{"compound": "Ge2Pb3WO11", "space_group": "C2/c", "method": "ML-DFT (r2SCAN)", "electron effective mass m* [mₑ]": 1.51}
{"compound": "La2VPF12", "space_group": "Fm-3m", "method": "ML-r²SCAN+U", "electron effective mass m* [mₑ]": 12.5}
{"compound": "Ba3Cr2MoO9", "space_group": "P63/mmc", "method": "ML-r²SCAN+U", "electron effective mass m* [mₑ]": 3.1}
{"compound": "MgPdCl6", "space_group": "P-31c", "method": "ML-DFT (r2SCAN)", "electron effective mass m* [mₑ]": 7.4}
{"compound": "Ca(SH)Br", "space_group": "P63mc, No. 186", "method": "ML-r²SCAN+rVV10", "electron effective mass m* [mₑ]": 0.91}
{"compound": "Ca6MnI8", "space_group": "Fm-3m, No. 225", "method": "ML-r²SCAN+U+rVV10", "electron effective mass m* [mₑ]": 0.74}
{"compound": "Y2Ni5Cl12", "space_group": "C2/m", "method": "ML-DFT (r2SCAN)", "electron effective mass m* [mₑ]": 12.5}
{"compound": "CuAlGaO4", "space_group": "Imma", "system": "carriers: electrons", "method": "ML-HSE06 with spin-orbit coupling where it matters, over all directions", "electron effective mass m* [mₑ]": 2.9}